Machine-learning estimates, not calculations

o-HfO2 (Pca21), Nb on the Hf sublattice with a single Al atom replacing Hf as its nearest neighbour by ML-estimated HSE06 (remark: shallow levels aren't counted) → -4/-5 thermodynamic level (from VBM) 5.91 eV